formula & space group & theory & remark & highest optical phonon frequency at Γ [cm^-1] \\
\hline
Sr2CuO2F2 & #139 & ML-r²SCAN & without LO-TO splitting & 510 \\
AlAs3S5Cl4 & #11 & ML-r2SCAN+rVV10 & without LO-TO splitting & 526 \\
BiInS2 & #12 & ML-r2SCAN+rVV10 & without LO-TO splitting & 312 \\
AgGaS2 (silver thiogallate) & #135 & ML-r2SCAN+rVV10 & without LO-TO splitting & 395 \\
CeTi7O16 & #44 & ML-r²SCAN & without LO-TO splitting & 824 \\
Sr2CaSn2 & #12 & ML-r²SCAN & without LO-TO splitting & 192 \\
Gd2Be2GeO7 & #113 & ML-r²SCAN & without LO-TO splitting & 952 \\
GeW2TeSe4 & P3 & ML-r²SCAN & without LO-TO splitting & 303 \\
AgTl3F6 & #225 & ML-r²SCAN & without LO-TO splitting & 412 \\
FeGa2S5 & #4 & ML-r²SCAN & without LO-TO splitting & 426 \\
Ca3Ga2As4 & #1 & ML-r²SCAN & without LO-TO splitting & 270 \\
Ge2SiS4 & P21/c & ML-r2SCAN+rVV10 & without LO-TO splitting & 558 \\